amorphous B38Si28H28N6 at 1.614 g/cm³ by ML-r2SCAN+rVV10 (remark: a learned potential made the glass) => formation energy 0.04 eV/atom
amorphous Fe43Co20Ni24B13 by ML-r²SCAN (remark: a learned potential made the glass) => formation energy 0.03 eV/atom
amorphous Ta27Se24S49 (at.%) by ML-r2SCAN+rVV10 (remark: a learned potential made the glass) => formation energy -0.85 eV/atom
amorphous (Al2O3)0.22(SiO2)0.402(HfO2)0.378 by ML-r2SCAN+rVV10 (remark: a learned potential made the glass) => formation energy -3.26 eV/atom
amorphous As9Te17S74 (at.%) by ML-r2SCAN+rVV10 (remark: a learned potential made the glass) => formation energy 0.10 eV/atom
amorphous Si61N23H16 (2.407 g/cc) by ML-r2SCAN+rVV10 (remark: a learned potential made the glass) => formation energy -0.25 eV/atom
amorphous (SiO2)0.58(P2O5)0.124(ZrO2)0.237(Na2O)0.059 by ML-r2SCAN+rVV10 (remark: a learned potential made the glass) => formation energy -2.94 eV/atom
amorphous B38C62 (at.%, 1.971 g/cc) by ML-r2SCAN+rVV10 (remark: a learned potential made the glass) => formation energy 0.46 eV/atom
amorphous Te0.69B0.31O1.252N0.395 by ML-r2SCAN+rVV10 (remark: a learned potential made the glass) => formation energy -1.23 eV/atom
amorphous Ga29Ge20Se51 by ML-r2SCAN+rVV10 (remark: a learned potential made the glass) => formation energy -0.39 eV/atom
amorphous Ga2O3–In2O3–ZnO (34.9 mol% Ga2O3, 23.8 mol% In2O3, 41.3 mol% ZnO) by ML-r2SCAN+rVV10 (remark: a learned potential made the glass) => formation energy -1.83 eV/atom
amorphous (HfO2)0.851(Ta2O5)0.121(La2O3)0.029 by ML-r2SCAN+rVV10 (remark: a learned potential made the glass) => formation energy -3.59 eV/atom
amorphous Ge15Te31Se54 (at.%) by ML-r2SCAN+rVV10 (remark: a learned potential made the glass) => formation energy -0.03 eV/atom
amorphous Ti15Sb11S65Se9 by ML-r2SCAN+rVV10 (remark: a learned potential made the glass) => formation energy -0.47 eV/atom
amorphous (B2O3)0.46(MgO)0.38(ZrO2)0.161 by ML-r2SCAN+rVV10 (remark: a learned potential made the glass) => formation energy -2.79 eV/atom
amorphous (B2O3)0.55(CaO)0.388(ZnO)0.062 by ML-r2SCAN+rVV10 (remark: a learned potential made the glass) => formation energy -2.75 eV/atom